Estimates for ideal, clean interfaces

According to estimated r2SCAN+rVV10, trigonal HfTe2(0001) deposited on rhombohedral PdCoO2(01-12) has a work of separation per unit area of 0.5 J/m².
According to estimated r2SCAN+rVV10, P63/m Nb3Te4(10-10) on Fm-3m KI(100) (remark: this method failed a lab check: work of separation) has a work of separation per unit area of 0.5 J/m².